Q: What does ML-r2SCAN + SOC give for V2TiBaO8 [C2/m, No. 12]?
A: The SOC-corrected r2SCAN band gap is 2.79 eV.

Q: What does ML-r2SCAN give for IrCoMg [P4122, No. 91]?
A: The saturation magnetization is 0.495 T.